Surrogate-model predictions

* orthorhombic Ni2Ge(100)/FeB-type ZrGe(110) junction: estimated r2SCAN+rVV10 interfacial work of separation 2.53 J/m^2
* rhombohedral CaGa2As2(10-14)/rhombohedral Fe2O3(01-12) junction: estimated r2SCAN+rVV10 interfacial work of separation 0.97 J/m^2
* monoclinic ScNbO4(110)/hexagonal GaN(10-10) junction: estimated r2SCAN+rVV10 interfacial work of separation 1.16 J/m^2
* cubic ZrIr3(111)/cubic InSb(111)A junction: estimated r2SCAN+rVV10 (remark: this method failed a lab check: work of separation) interfacial work of separation 2.27 J/m^2
* cubic Nb3Sn(110)/tetragonal Zr5Te4(100) junction: estimated r2SCAN+rVV10 interfacial work of separation 1.95 J/m^2
* fcc Ag(100)/β-ThCl4(001) junction: estimated r2SCAN+rVV10 (remark: this method failed a lab check: work of separation) interfacial work of separation 0.41 J/m^2
* Pm-3n Nb3Sn(110) on Fm-3m Ir(100): estimated r2SCAN+rVV10 interfacial work of separation 5.94 J/m^2
* cubic AuZn(111)/NiAs-type RhTe(10-10) junction: estimated r2SCAN+rVV10 interfacial work of separation 1.5 J/m^2
* α-MoB(001)/β-Zr2N2S(0001) junction: estimated r2SCAN+rVV10 (remark: this method failed a lab check: work of separation) interfacial work of separation 2.57 J/m^2
* hexagonal Tc(0001)/tetragonal Ta2Ni(110) junction: estimated r2SCAN+rVV10 interfacial work of separation 5.46 J/m^2
* cubic LuPd(111)/hexagonal Hf(0001) junction: estimated r2SCAN+rVV10 interfacial work of separation 3.25 J/m^2
* trigonal MgCl2(0001)/rhombohedral Bi2Te2S(0001) junction: estimated r2SCAN+rVV10 interfacial work of separation 0.18 J/m^2
* pyrite-type PdSb2(111)/hexagonal BN(0001) junction: estimated r2SCAN+rVV10 (remark: this method failed a lab check: work of separation) interfacial work of separation 0.37 J/m^2
* Fdd2 Au2O3(010) on Fd-3m Ge(111): estimated r2SCAN+rVV10 interfacial work of separation 2.68 J/m^2
* Fd-3m LiGa(111) on P-3m1 BaMg2P2(0001): estimated r2SCAN+rVV10 (remark: this method failed a lab check: work of separation) interfacial work of separation 1.3 J/m^2
* tetragonal Zr2Si(001)/rhombohedral GaBO3(10-11) junction: estimated r2SCAN+rVV10 (remark: this method failed a lab check: work of separation) interfacial work of separation 2.74 J/m^2
* hexagonal CrSb(10-10)/hexagonal TaB2(0001) junction: estimated r2SCAN+rVV10 interfacial work of separation 3.27 J/m^2
* tetragonal TiSb2(110)/hexagonal MgTe(10-10) junction: estimated r2SCAN+rVV10 (remark: this method failed a lab check: work of separation) interfacial work of separation 0.66 J/m^2
* tetragonal TaTe4(100)/tetragonal Zr2Si(001) junction: estimated r2SCAN+rVV10 interfacial work of separation 2.93 J/m^2
* Fm-3m PbF2(110) on Pm-3m CsPbBr3(110): estimated r2SCAN+rVV10 interfacial work of separation 0.34 J/m^2
* I41md NbAs(101) on Pnma MoGe2(001): estimated r2SCAN+rVV10 interfacial work of separation 3.61 J/m^2
* TiSi2(021) (Cmcm)/fcc Pt(100) junction: estimated r2SCAN+rVV10 interfacial work of separation 5.05 J/m^2
* Fm-3m CaSe(100) on Pnma BaH2(001): estimated r2SCAN+rVV10 interfacial work of separation 0.51 J/m^2
* trigonal CaZn2P2(0001)/cubic BAs(111)B junction: estimated r2SCAN+rVV10 interfacial work of separation 1.74 J/m^2